Values estimated by a neural network for materials that may not exist.

When tantalum containing dissolved barium at 600 kelvin is calculated with ML-r2SCAN, the grain boundary segregation free energy is -1.69 eV. We ran ML-r²SCAN with HSE06's shift on amorphous Ge18Sn10Te45Se27 (remark: a learned potential made the glass; this method failed a lab check) and found that its estimated Tauc-plot optical bandgap is 0.65 eV. We ran ML-r2SCAN on a (10-10)-oriented trigonal PdRb2Te2 surface [P-3m1] and found that its ionization energy is 2.94 eV. When hexagonal TaAgBaS4 [P63cm] is calculated with ML-r²SCAN+rVV10, the formation energy per atom is -1.30 eV per atom.